compound & theory & electron barrier [eV] \\
\hline
Re(0001) on LiYF$_4$(101) & ML-r2SCAN+rVV10 with HSE06 band edges & 4.19 \\
Ir(001) on CaMoO$_4$(112) & ML-r2SCAN+rVV10 with HSE06 band edges & 1.19 \\
Zn(0001) on NaTaO$_3$(001) & ML-r2SCAN+rVV10 with HSE06 band edges & 0.13 \\
Mo(110) on SrHfO3(001) (orthorhombic perovskite structure) & ML-r2SCAN+rVV10 with HSE06 band edges & 1.44 \\